Surrogate-model predictions

Formula, Theory, Remark, Work of separation [J/m²]
P-6m2 WC (11-20) deposited on Pnnm CuSe2 (010), ML-predicted r2SCAN+rVV10, -, 2.4
P-62m Pt2Ge (11-21) deposited on Cmcm ZrSi (010), ML-predicted r2SCAN+rVV10, -, 3.25
Fm-3m LaTe (100) deposited on Pa-3 ZnSe2 (100), ML-predicted r2SCAN+rVV10, this method failed a lab check: work of separation, 2.09
Fm-3m InTe(111) on R-3m NaHoS2(0001), ML-predicted r2SCAN+rVV10, this method failed a lab check: work of separation, 0.67
Fm-3m La(111) on P-3m1 CaMg2Sb2(0001), ML-predicted r2SCAN+rVV10, this method failed a lab check: work of separation, 1.32
I41/amd TiO2 (112) deposited on Fm-3m LaN (100), ML-predicted r2SCAN+rVV10, -, 1.17
P63/m Nb3Te4 (10-10) deposited on I4/m Hf5Te4 (100), ML-predicted r2SCAN+rVV10, -, 1.53
F-43m CdS (110) deposited on Cmcm SnSe (010), ML-predicted r2SCAN+rVV10, -, 0.37